Formula & Symmetry & Theory & Refractive index (RI) \\
\hline
Lu3Al5O12 & Ia-3d & ML-HSE06+D3, of the electrons alone, at long wavelengths & 1.83 \\